Output of a DFT surrogate for real and hypothetical materials (not calculations).

Q: What does ML-r²SCAN+rVV10 give for Sc4Ru3Pd (P4/mmm, #123)?
A: The rigidity modulus is 63 GPa.